Estimates for ideal, clean interfaces

Compound; Functional; Remark; W_sep [J/m^2]
Al3Sc(111) on a V2C(110) substrate; estimated r2SCAN+rVV10; this method has passed no lab check, and failed one on pairs that react; 3.3
hexagonal ScB2(10-11) with an orthorhombic RuB2(110) overlayer; estimated r2SCAN+rVV10; -; 3.6
tetragonal NbAs(101) with a rhombohedral Bi(0001) overlayer; estimated r2SCAN+rVV10; -; 0.9
tetragonal Tb2O2Te(102) with an orthorhombic SrCaSi(001) overlayer; estimated r2SCAN+rVV10; -; 0.9
SiC(100) (F-43m) with a fcc Au(100) overlayer; estimated r2SCAN+rVV10; this method failed a lab check: work of separation; 3.5
tetragonal ZnSnAs2(110) with a hexagonal SrPd5(10-10) overlayer; estimated r2SCAN+rVV10; this method failed a lab check: work of separation; 2.7
P63/mmc Er(0001) on Imma BaAg2(011); estimated r2SCAN+rVV10; -; 1.6
cubic MgAg(100) with a C15 MgCu2(100) overlayer; estimated r2SCAN+rVV10; -; 2.3
I4/mmm Y2BiO2(101) on I4/mmm WSi2(110); estimated r2SCAN+rVV10; -; 1.4
Cr(110) on a Co-terminated CoSi(111) substrate; estimated r2SCAN+rVV10; this method has passed no lab check, and failed one on pairs that react; 3.8
hexagonal LaZn5(0001) with a hexagonal Cr2AlC(0001) overlayer; estimated r2SCAN+rVV10; -; 4.1
cubic CaTe(100) with an orthorhombic PtGe2(101) overlayer; estimated r2SCAN+rVV10; this method failed a lab check: work of separation; 1
δ-Ni2Si(100) with a B2 YAg(100) overlayer; estimated r2SCAN+rVV10; -; 4.2
P-62m TaN(10-10) on Pm-3m SrTl(110); estimated r2SCAN+rVV10; -; 2.5
spinel ZnCr2O4(100) with a CsCl-type HoHg(100) overlayer; estimated r2SCAN+rVV10; this method failed a lab check: work of separation; 3.9
marcasite-type CuSe2(001) with an orthorhombic Ti3B4(001) overlayer; estimated r2SCAN+rVV10; -; 3.2
I41md TaP(001) on I4/m Ti4O5(001); estimated r2SCAN+rVV10; -; 3.1
fcc Co(100) with a tetragonal Sn(101) overlayer; estimated r2SCAN+rVV10; -; 2.9
orthorhombic Ag2BaSnS4(001) with a rhombohedral BaSiF6(10-10) overlayer; estimated r2SCAN+rVV10; -; 0.5
β-TeO3(11-20) with a tetragonal CrO2(100) overlayer; estimated r2SCAN+rVV10; this method failed a lab check: work of separation; 2.9
β-Mo2N(001) with a cubic TiC(100) overlayer; estimated r2SCAN+rVV10; -; 4.6
cubic ZrRu(111) with a body-centered tetragonal In(001) overlayer; estimated r2SCAN+rVV10; -; 3.5
cubic GaAs(111)A with a rhombohedral PtTe(0001) overlayer; estimated r2SCAN+rVV10; this method failed a lab check: work of separation; 0.7
cubic NbC(100) with a cubic YbHg(100) overlayer; estimated r2SCAN+rVV10; -; 2.1